# Approximate values from a learned model

amorphous Al0.41Sr0.23Lu0.19Hf0.17O0.862N0.406
functional: ML-r2SCAN with HSE06's shift
remark: a learned potential made the glass; this method failed a lab check
estimated Tauc gap: 3.87 eV

ZrFeMg in Pnma, Mg migration by the interstitial mechanism, path: the easiest
functional: ML-r2SCAN on a learned potential's paths
migration barrier Em: 0.24 eV

cubic hafnium(IV) nitride (Hf3N4) in I-43m, (111) face
functional: ML-DFT-r2SCAN
IP: 4.96 eV

C in Ni at 800 K
functional: ML-DFT-r2SCAN
ΔG_seg (bulk → GB): -0.80 eV

orthorhombic Dy2ZnS4 in Pnma, Mg-for-Dy substitution (MgDy)
functional: ML-r2SCAN with HSE06 band edges
remark: further charges may be stable; 4f levels left out
transition level ε(0/−1) measured from the VBM: 0.42 eV

orthorhombic BaGdNpS6 in Amm2
functional: ML-DFT-r2SCAN
modulus of rigidity (G): 24.9 GPa

monoclinic titanium dioxide (TiO2) in P21/c, H at an interstitial site (H_i)
functional: ML-DFT-HSE06
remark: further charges may be stable
transition level ε(+1/0) measured from the VBM: 3.34 eV

rhombohedral Sr3Ga2 (10-11) surface in R-3
functional: ML-DFT-r2SCAN
E_surf: 0.54 J/m2

monoclinic AlPaBr6Cl2 (100) surface in P21/c
functional: ML-DFT-r2SCAN
IP: 7.62 eV

Si0.03125Ge0.96875/Si0.9375Ge0.0625 on Si(110)
functional: ML-HSE06 + spin-orbit coupling
remark: this method failed a lab check
conduction band offset of Si0.9375Ge0.0625 with respect to Si0.03125Ge0.96875: -0.14 eV

tetragonal Y4ZrV2Ni8 in I41/a
functional: ML-DFT-r2SCAN
K0: 118 GPa

tetragonal plutonium dioxide (PuO2) in P42/mnm, neutral missing Pu atom (VPu), Pu-rich
functional: ML-DFT-r2SCAN
energy of formation: 11.78 eV